Estimates, from a fitted model

# ML-estimated energy gap [eV]; ML-estimated ε_∞; ML-estimated Debye temperature [K]; ML-estimated volume per atom [Å³]; ML-estimated isotropic shear modulus [GPa]
AsCl$_{2.88}$Br$_{0.12}$: 4.29 3.54 150 29 5.1
CuIrHgSe$_{4}$: 0.65 13.2 180 22 24.4
SmGePO: 1.20 9.2 310 18.9 40.6
Ca$_{2.1}$Ba$_{0.9}$SbAs: 1.64 7.1 230 35 21.4
Cu$_{1.222}$Ga$_{4.1496}$In$_{1.0374}$Se$_{7.591}$: 1.65 7.1 240 24 23.7
Cs$_{0.95}$K$_{0.05}$Ag$_{3}$Se$_{2}$ (space group C2/m, #12): 0.96 7.1 150 26 11.8
Cs3Sb0.29Bi1.71Cl9 (space group P321): 2.98 3.48 140 34 7.2
LiSr$_{2}$Ga(CN$_{2}$)$_{4}$ (space group C2/c, #15): 4.04 3.43 380 13.6 27.0
SrHf(PS$_{4}$)$_{2}$: 2.61 5.1 240 24 16.1
Zn0.8Mn2.2O4: 1.94 5.1 510 10.7 62
CsCd$_{2}$Br$_{5}$: 3.85 3.33 130 33 7.4
MgTi$_{2}$CdTe$_{6}$: 0.32 13.5 180 29 16.5
Zn$_{2}$CrSeO$_{7}$: 3.12 3.43 370 12.7 31.1
Na2Gd2Sb2Se9: 1.24 8.7 190 26 15.5
CaIn$_{0.1}$Y$_{0.9}$AlO$_{4}$: 5.79 3.51 610 11.9 81
InSb$_{0.18}$As$_{0.82}$: 0.23 12.9 240 29 27.1
BaPbCO$_{3}$F$_{2}$ (space group Pbcm, #57): 4.64 3.22 260 14.7 25.7
CeGa$_{0.08}$B$_{0.92}$N$_{2}$: 2.96 5.8 470 12.5 70
Li$_{3}$ReClO$_{4}$: 4.12 2.83 300 14.1 19.5
La$_{0.99}$Ce$_{0.01}$I$_{3}$: 3.26 5.3 140 38 12.2
RhSeBr (space group Pnma, #62): 1.12 9.4 190 22 19.3
La$_{1.8}$Y$_{0.2}$O$_{3}$: 5.38 3.92 370 17.5 48.3
CuCrO$_{3}$: 0.54 11.6 510 9.7 68
Ba$_{2}$OSO$_{3}$: 5.07 3.20 290 17.5 25.3